Estimates from a network trained on simulations for materials that may not exist (not calculations)

According to ML-r²SCAN, Sc7InPd15Se24S5 [P-43m] has a reflectance at a wavelength of 650 nm of 39.2 %. According to ML-r²SCAN, intermetallic La3Cu2Rh [P-3m1] has a reflectance at a wavelength of 650 nm of 48.6 %. At the ML-r²SCAN level, Y3Sc3Co12Cu2B4 [Pm] shows a reflectance at a wavelength of 650 nm of 55.8 %. At the ML-r²SCAN level, Sc4Zr5Si2 (scandium zirconium silicide) [P2/m] shows a reflectance at a wavelength of 650 nm of 55.2 %.